Approximate values: calculated results with some random noise added.

We consider an interstitial lithium impurity at the film-substrate interface of Si0.5Ge0.5 on Si(111) (1.95×10¹⁴ cm⁻²) (remark: the alloy is an ordered stand-in), for which the approximate DFT (r2SCAN) interfacial segregation energy (Si bulk reference) is about -0.13 eV.
Estimated binding energy Eb (Fermi energy at mid-gap, energy cost of separating the pair) for the La_Hf–F_O complex in HZO (HfZrO4) (Pc, No. 7, alloy in an ordered configuration) (approximate hybrid DFT (HSE06)): 0.32 eV.
For reference, the approximate DFT (r2SCAN) energy of segregation per defect for the Rh Σ9(221) GB + O (interstitial, site 1) is about -0.98 eV.
Approximate r²SCAN+rVV10 puts the work of separation per unit area for R-3m RbLuO2(10-14) on I4/mmm Sr2ZnN2(110) at 0.80 J/m^2.
The predicted electron barrier height for germanium(110) covered by Nb3Te (remark: this method failed its lab check), using approximate r²SCAN with HSE06 band edges, is about 0.8 eV.
System: an In0.5Al0.5As0.5P0.5/indium phosphide heterostructure, pseudomorphic on InP(110); functional: approximate HSE06 + SOC; ΔEc (InP relative to In0.5Al0.5As0.5P0.5): -0.4 eV.
Within the approximate hybrid DFT (HSE06) approximation, the (0/2-) level relative to the valence band maximum for the Sn_Hf–Sn_Hf complex in monoclinic hafnium oxide (P21/c, No. 14) takes the value 4.10 eV.
In the approximate hybrid DFT (HSE06) description of the V_P–Mg_Ga complex in cubic gallium phosphide (remark: v_P can rearrange into a lower defect), the binding energy Eb (Fermi energy at the valence band edge, energy cost of separating the pair) is 1.40 eV.
[approximate hybrid DFT (HSE06)] The binding energy Eb (Fermi energy at the conduction band edge, energy cost of separating the pair) for the V_Cd–Br_Te complex in zincblende cadmium telluride (F-43m, No. 216) is 1.0 eV.
System: the V_N–Ca_Ga complex in wurtzite gallium nitride (P63mc, No. 186); functional: approximate DFT (r2SCAN); minimum computed energy of the pair at 3.73 Å relative to the pair at its shortest separation (total charge +2): about 1.21 eV.
The approximate hybrid DFT (HSE06) value of the change in band lineup (Al0.25Ga0.75As minus GaAs) for N incorporated on the As sublattice at the Al0.25Ga0.75As-on-GaAs(001) interface (1.56×10¹⁴ cm⁻²) is 0.0 eV.
Entry for the N_O–Ge_Zr complex in monoclinic zirconia: approximate hybrid DFT (HSE06) binding energy Eb (neutral defects, energy cost of separating the pair) = 0.75 eV.
The value we adopt for the approximate r²SCAN+rVV10 with HSE06 band edges ΔEc (ZrNBr relative to ZrSe3) of ZrNBr on ZrSe3 is 0.01 eV.
[approximate hybrid DFT (HSE06)] The shift in band alignment of Si0.5Ge0.5 with respect to silicon for C in place of Ge or Si at the interface of Si0.5Ge0.5 on Si(110) (1.19×10¹⁴ per cm²) (remark: the alloy is an ordered stand-in) is about 0.0 eV.
In approximate DFT (r2SCAN), the binding energy between a solute atom and a vacancy (positive if favourable) associated with In migration by the vacancy mechanism in Rh (Fm-3m, fcc, on Rh's site, paired with a vacancy of Rh) is 0.27 eV.
